- F24NiP8Ru [Amm2], (010) facet: ML-r2SCAN+rVV10 ionisation energy 5.77 eV
- VIn17Al18P36 [Pm]: ML-r2SCAN and r2SCAN+rVV10 ε(0) 11.2
- interface between Sb(0001) and V2C(111): ML-r2SCAN+rVV10 (remark: this method failed a lab check) work of separation W_sep 1.96 J m⁻²
- KNa2BiO3 [P1], Be on Bi's site: ML-HSE06 hybrid DFT (remark: further charges may be stable) (0/-1) defect level above the top of the valence band 1.52 eV
- Zr2CSe [P63/mmc]: ML-r2SCAN+rVV10 bulk modulus 166 GPa
- CaH8C8O8 [P21/c]: ML-r2SCAN meta-GGA ε(0) 5.55
- HO4TeY [R-3], native H interstitial: ML-HSE06 hybrid DFT (remark: further charges may be stable) (+1/0) defect level above the top of the valence band 3.27 eV
- potassium palladium carbide (K2PdC2) [P-3m1]: ML-r2SCAN meta-GGA ε_∞ (r2SCAN) 4.84
- Ni–Lu–Co–Si glass (71 at.% Ni, 19 at.% Lu, 5 at.% Co and 5 at.% Si): ML-r2SCAN meta-GGA (remark: a learned potential made the glass) density ρ 10.02 g/cm³
- ZnSnP2O7 [P-1]: ML-r2SCAN, with HSE06's ε∞ ε(0) 12.7
- amorphous Fe84Hf16 oxide: ML-r2SCAN meta-GGA (remark: a learned potential made the glass) DC dielectric constant 16.4
- As2CO7 [P-3], (0001) facet, from the bulk band edges: ML-r2SCAN meta-GGA ionisation energy 9.21 eV